Machine-learning estimates, not calculations

{"compound": "F-43m CdSe(110) on Pm-3m SrZrO3(110)", "method": "estimated r²SCAN+rVV10", "interfacial work of separation [J m-2]": 1.07}